Predictions of a model fitted to DFT for known or invented materials (not first-principles results):

We ran ML-r²SCAN on Br dissolved in Al at 450 K and found that its grain boundary segregation free energy is -1.65 eV.
When S dissolved in Cu at 650 K is calculated with ML-r²SCAN, the grain boundary segregation free energy is -0.97 eV.
We ran ML-r²SCAN on B dissolved in Al at 650 K and found that its grain boundary segregation free energy is -0.80 eV.
When Li dissolved in Ag at 600 K is calculated with ML-r²SCAN, the grain boundary segregation free energy is -0.09 eV.
We ran ML-r²SCAN on O dissolved in Ag at 800 K and found that its grain boundary segregation free energy is -0.33 eV.
We ran ML-r²SCAN on Li dissolved in Ag at 650 K and found that its grain boundary segregation free energy is -0.09 eV.
We ran ML-r²SCAN on V dissolved in W at 650 K and found that its grain boundary segregation free energy is -0.17 eV.
When Hf dissolved in Ni at 600 K is calculated with ML-r²SCAN, the grain boundary segregation free energy is -0.90 eV.
When Tl dissolved in Ta at 800 K is calculated with ML-r²SCAN, the grain boundary segregation free energy is -0.51 eV.
When Bi dissolved in Cu at 500 K is calculated with ML-r²SCAN, the grain boundary segregation free energy is -1.04 eV.
We ran ML-r²SCAN on Ir dissolved in Pd at 750 K and found that its grain boundary segregation free energy is -0.13 eV.
We ran ML-r²SCAN on Pd dissolved in Ir at 750 K and found that its grain boundary segregation free energy is -0.33 eV.
We ran ML-r²SCAN on Sc dissolved in Cu at 900 K and found that its grain boundary segregation free energy is -0.78 eV.
We ran ML-r²SCAN on Br dissolved in Ag at 500 K and found that its grain boundary segregation free energy is -0.55 eV.
When Te dissolved in Cu at 650 K is calculated with ML-r²SCAN, the grain boundary segregation free energy is -0.94 eV.
When Ba dissolved in Cu at 750 K is calculated with ML-r²SCAN, the grain boundary segregation free energy is -2.28 eV.
We ran ML-r²SCAN on Hf dissolved in Pt at 650 K and found that its grain boundary segregation free energy is -0.04 eV.
When Be dissolved in Pt at 600 K is calculated with ML-r²SCAN, the grain boundary segregation free energy is -0.39 eV.
When Zn dissolved in Pt at 600 K is calculated with ML-r²SCAN, the grain boundary segregation free energy is 0.01 eV.
When Cu dissolved in Rh at 800 K is calculated with ML-r²SCAN, the grain boundary segregation free energy is -0.24 eV.
We ran ML-r²SCAN on F dissolved in Cu at 900 K and found that its grain boundary segregation free energy is -0.89 eV.
We ran ML-r²SCAN on O in Al at 400 K and found that its grain boundary segregation free energy is -0.37 eV.
When O in hcp Co at 650 K is calculated with ML-r²SCAN, the grain boundary segregation free energy is -0.88 eV.
When Sn dissolved in Al at 500 K is calculated with ML-r²SCAN, the grain boundary segregation free energy is -0.67 eV.